Estimates for ideal, clean interfaces

| Crystal | Functional | Remark | Work of separation per unit area [J m⁻²] |
|---|---|---|---|
| film of Cr5B3(001) on Pd3Te2(010) | ML-r²SCAN+rVV10 | - | 3.94 |
| film of rhombohedral CuAlO2(01-12) on SrO(100) | ML-r²SCAN+rVV10 | - | 0.76 |
| I4/m Ti5Te4(110) on P42/mnm MnF2(110) | ML-r²SCAN+rVV10 | this method failed a lab check: work of separation | 0.67 |
| film of TaRu(101) on TaAs2(20-1) | ML-r²SCAN+rVV10 | - | 3.26 |